Learned estimates of DFT results for real and hypothetical materials (not simulated directly):

With ML-r²SCAN+rVV10, we obtain for ZrTiC₂ [#141] an estimated band gap of 0.0 eV. With ML-DFT-r2SCAN, we obtain for H₂Te [#62] (remark: without LO-TO splitting) a highest zone-center phonon of 2440 cm-1. Calculations on the Zr(0001)/YAlO₃(010) interface with ML-r²SCAN+rVV10 with HSE06 band edges yield an electron barrier of 3.1 eV. With ML-r²SCAN, quasi-harmonic to first order, we obtain for Sc₃GeIrPd [#194] a mean linear thermal expansion at 300 K by r2SCAN of 11 10⁻⁶/K.